Machine-learning estimates for real and hypothetical materials (not simulated directly).

We ran ML-r²SCAN+rVV10 on SrAu₄SnSb₂ in P4/mmm and found that its permittivity at 633 nm (ε1) is -3.